Machine-learning estimates, not calculations

formula	theory	remark	result
Sr-ended orthorhombic perovskite-structured SrZrO<sub>3</sub>(010) with a W(110) overlayer	ML-estimated r2SCAN+rVV10	this method failed a lab check: a work of adhesion's change between two substrates	reversible work per unit area to separate the interface into two free surfaces 1.25 J/m^2
Pm-3m LuPd(110) on Fd-3m Ge(110)	ML-estimated r2SCAN+rVV10	this method failed a lab check: work of separation	work per unit area to separate the interface into two free surfaces 2.44 J/m^2